Estimated by a model fitted to DFT

[surrogate HSE06] Y3Al5O12, C(i)^+4, garnet: migration barrier = 1.6 eV